Machine-learning estimates, not calculations

Q: What does ML-r2SCAN+rVV10 give for Pmmn RuB2(001)/Fm-3m Pt(111)?
A: The W_sep is 4.81 J m-2.